Surrogate-model predictions

1. monoclinic HfO2, Lu on the Hf sublattice and Br occupying one O site side by side: estimated HSE06 binding energy with the Fermi level at the conduction band's bottom 0.21 eV